Estimates, from a fitted model

For each compound: ML-estimated lattice constant a [Å]; ML-estimated highest phonon frequency [cm⁻¹]; ML-estimated volume per atom [Å³]
tetragonal Mg₀.₈Hf₀.₂As (I4₁md, No. 109): 6.72, 300, 21
MnInN (P4/nmm): 3.325, 542, 14.1
rhombohedral ErLiSe₂ (R3̄m, No. 166): 4.073, 244, 23
rhombohedral BiLi₃N₆O₁₂ (R3̄m, No. 166): 7.75, 1544, 11.9
rhombohedral Au₄Ca₃ (R3̄, No. 148): 10.69, 194, 23
cubic LiRu₃ (Pm3̄n, No. 223): 4.075, 353, 13.6
Rh0.39Nb0.61Te2 (R3m): 4.471, 252, 26
tetragonal B₂Pd₅Sc₂Si (P4/mbm, No. 127): 8.26, 609, 13.5